Surrogate-model predictions

surrogate r2SCAN gives interstitial Sn (Sn_i) diffusion in monoclinic ZrO2 (q = +2) a migration barrier of 2.46 eV.